ML-HSE06 with spin–orbit coupling gives Hg0.5Mg0.5Se/InAs0.6875P0.3125 on GaSb(110) (remark: this method failed a lab check) a valence band offset of the first layer with respect to the second layer of -0.7 eV.
an ML model of a dielectric-dependent hybrid with spin–orbit coupling gives the PbZrO3–KNbO3 heterointerface, pseudomorphic on BiScO3(001) (remark: this method failed a lab check) a conduction band offset of the second layer with respect to the first layer of -1.3 eV.
ML-r²SCAN gives SnZn3VCa2Ba (R-3m) a formation energy per atom of -0.3 eV/atom.
ML-r2SCAN+rVV10 gives Fr2NbAgGePbS8 (P-1) a conduction-band effective mass of 2.5 m_e.
ML-r2SCAN+U gives MnSiB2O6 (R-3) a shear modulus of 97 GPa.
ML-r²SCAN gives the Va_Ti^{0} defect in Ni6MoTi (Pmm2) (Ti-rich) a ΔEf of 3.6 eV.
ML-r2SCAN with hybrid band edges gives ML WSe2 covered by a-Hf0.7P0.3O2.15 (remark: a learned potential made the glass; this method failed a lab check) a conduction band offset (insulator minus the semiconductor) of 1.7 eV.
ML-HSE gives Sc on Mg's site in MgZn3O4 (P-43m) (remark: further charges may be stable) an E(+/0) - E_VBM of 3.1 eV.
ML-r²SCAN predicts that the α-Ga2O3(0001)–Ca2In interface has an interfacial energy of -3.9 J/m2.
ML-BEEF-vdW, on RPBE's structures gives the (100) Ta3ZrN4 surface (I4/mmm) a CO adsorption energy (BEEF-vdW) of -1.3 eV.
ML-r2SCAN+rVV10 predicts that Cu3Au(111) on Mo-terminated Mo3Si(001) (A15 structure) (remark: this method failed a lab check) has a work of interfacial separation per unit area of 3.2 J/m2.
ML-r2SCAN and r2SCAN+rVV10 gives CdSe (P3221) an electronic dielectric constant of 8.